Mn2Y2O3Se2 (space group I4/mmm) by ML-r2SCAN => r2SCAN electronic dielectric constant 6.30
InBeAsS (space group Cm) by ML-HSE06 => ε∞ 7.59
NZP-type CsHf2P3O12 by ML-r2SCAN => ε∞ 2.86
InScLa2O6 (space group P21/c) by ML-HSE06 => ε∞ 4.26
Sr10As6O24S (space group P-3) by ML-r2SCAN => ε∞ 3.06
Ir2O3 (space group P31c) by ML-r2SCAN => r2SCAN electronic dielectric constant 12.4
BeSb2 (space group C2/c) by ML-r2SCAN and r2SCAN+rVV10 => ε∞ 14.9
Cd2Er2SiO7 (space group Cc) by ML-r2SCANh => ε∞ 3.62
VZnTlO4 (space group P21) by ML-r2SCAN => ε∞ 4.02
Au3GaTl2O9 (space group P1) by ML-HSE06, on the structure from r2SCAN => high-frequency dielectric constant (HSE06) 5.79
RhAlCuO4 (space group Imma) by ML-r2SCAN => ε∞ 7.17
Ti2Pb2Rb2O7 (space group P-3m1) by ML-HSE06 => ε∞ 3.50
TcCsO4 (space group Pbcn) by ML-r2SCAN => r2SCAN electronic dielectric constant 2.61
Ba2Sc2Se5 (space group P-3m1) by ML-r2SCAN => r2SCAN electronic dielectric constant 6.55
Fe4HoDy3O12 (space group Pnma) by ML-r2SCAN+U and HSE06 => ε∞ 4.88
ordered CaSe0.75Te0.25 (space group R3m) by ML-r2SCAN and r2SCAN+rVV10 => ε∞ 3.65
K3BS3O12 (space group Ibca) by ML-r2SCAN => ε∞ 2.24
Zn6SbBrO12 (space group R-3) by ML-r2SCAN => r2SCAN electronic dielectric constant 4.79
Rh2UO6 (space group I213) by ML-HSE06 => ε∞ 7.54
Y5La11Se24 (space group C2) by ML-HSE06 => ε∞ 7.24
Mn4O11 (space group P1) by ML-r2SCAN => r2SCAN electronic dielectric constant 6.18
AlBeZnPN4 (space group Pc) by ML-HSE06 => ε∞ 4.37
SrTeO4 (space group P2/c) by ML-HSEsol => ε∞ 3.25
TcO3F (space group P31c) by ML-r2SCAN and r2SCAN+rVV10 => ε∞ 3.48